Surrogate-model predictions

tetragonal NiSi₃P₄ (100) on a tetragonal CaMoO₄ (001) substrate by ML-r2SCAN+rVV10 → work of separation 0.5 J/m²